stack of two PtAsSe monolayers
functional: ML-r2SCAN+rVV10
remark: this method failed a lab check
work of separation: 0.465 J/m²